Estimates, from a fitted model

# ML-estimated bulk modulus B [GPa]; ML-estimated total thermal conductivity [W/m·K]
La2MgHo2 | 36, 8.7
Co2Ca | 90, 19.8
GaCeCu | 68, 4.64
La4BaSi4O15 | 110, 2.15
GePt3 | 230, 1.50
Co2CuS3 | 100, 7.0
Sr2BaSb2 | 27, 1.93
Sc3As | 75, 3.28
FeSBr | 22, 4.67
Mg0.962Al0.098Si0.94O2.739Se0.25 | 120, 4.93
Ga3Y2HO8 | 150, 3.66
Cr0.94Ni0.06 | 190, 10.6
Ni2Mo3C0.87N0.13 | 320, 12.0
Ga2Dy2BaO7 | 140, 2.66
Rh126Ga13 | 250, 69
Bi8.9As0.1S6O7.5 | 59, 1.01
Re25Hf21 | 220, 31.6
Na6BaO4 (#52) | 52, 2.38
Sr2Ta7O14 | 190, 4.13
Li2NiS2 | 50, 3.20
HfNb2 | 140, 17.2
MnHoSbO | 68, 3.19
Pr2SrSc2O7 | 150, 2.20
GePb2O4 | 36, 1.61